{"compound": "Hf5Si3–CdSe(0001) interface", "method": "ML-r2SCAN", "interfacial energy [J/m^2]": -0.20}
{"compound": "SrTi9V2Co2O20", "space_group": "Pca21", "method": "ML-r2SCAN+U and HSE06", "high-frequency dielectric constant": 6.04}
{"compound": "a-Ti0.8B0.2O1.63N0.18/Si3Ge", "method": "ML-r2SCAN with hybrid band edges", "remark": "a learned potential made the glass; this method failed a lab check", "conduction band discontinuity (Ti0.8B0.2O1.63N0.18 relative to Si3Ge) [eV]": 0.34}
{"compound": "Ba2ZrSnAs2WO13", "space_group": "Pm, monoclinic", "method": "ML-r2SCAN, quasi-harmonic to first order", "αV/3 at room temperature (r2SCAN) [ppm/°C]": 8.9}
{"compound": "TaSi2(10-10) (P6_422)/AlInN2(110) (Pmc2_1) [wurtzite (10-10)] junction, coincidence cell 2", "method": "ML-r2SCAN+rVV10", "remark": "this method failed a lab check", "W_sep [J/m^2]": 2.87}
{"compound": "Co(110) (Fm-3m)/Zr3GeO8(001) (I-42m) junction", "method": "ML-r2SCAN+rVV10", "remark": "this method failed a lab check", "W_sep [J/m^2]": 1.68}
{"compound": "ordered Cs0.5K2Rb0.5BSe3", "space_group": "P-1, triclinic", "method": "ML-HSE06", "high-frequency dielectric constant": 3.42}
{"compound": "Au3Mn", "space_group": "Pmmn, orthorhombic", "method": "ML-r2SCAN", "E_f [eV atom⁻¹]": -0.20}
{"compound": "single-layer MoSSe (Se side down) in contact with In(001)", "method": "ML-r2SCAN+rVV10", "rigid work of separation [J/m^2]": 0.41}
{"compound": "Ag2Te6Mo8P35Pt22", "space_group": "P-3, trigonal", "method": "ML-r2SCAN+rVV10", "E_f [eV atom⁻¹]": -0.53}
{"compound": "B2O3(01−11) (trigonal boria type) covered by Ce(111)", "method": "ML-r2SCAN+rVV10 with HSE06 band edges", "n-SBH [eV]": 2.53}
{"compound": "bilayer of AsI3", "method": "ML-r2SCAN+rVV10", "remark": "this method failed a lab check", "work of separation W_sep [J/m^2]": 0.209}
{"compound": "CuCdGe2O6", "space_group": "C2/c, monoclinic", "method": "ML-r2SCAN+U, with HSE06's ε∞", "static dielectric constant ε0": 9.1}
{"compound": "SnPt3Sr2Ge4", "space_group": "P-4m2, tetragonal", "method": "ML-r2SCAN", "room-temperature resistivity [μΩ cm]": 28.0}
{"compound": "Pt3Cu gate on a-SiO2", "method": "ML-r2SCAN", "remark": "a learned potential made the glass", "unrelaxed work of adhesion [J/m^2]": 0.54}
{"compound": "Al2GaN3", "space_group": "Cm, monoclinic", "system": "silicon replacing aluminum", "method": "ML-r2SCAN with HSE06 band edges", "remark": "further charges may be stable", "(0/+1) CTL above the VBM [eV]": 4.66}